Predictions of a model fitted to DFT:

When the (100) surface of V3NiRu4 (space group I4/mmm) is calculated with ML-r2SCAN, the surface energy is 2.69 J/m^2.